Compound  Symmetry  System  Method  Result
tetragonal ScMn$_{6}$ZnNi$_{4}$Au  P4/mmm, #123  -  ML-r2SCAN, quasi-harmonic to first order  mean linear thermal expansion at 300 K by r2SCAN 13.8 10⁻⁶/K
Hf2Mo2O3  Cmmm  (201) surface  ML-RPBE  adsorption energy of N by RPBE -1.36 eV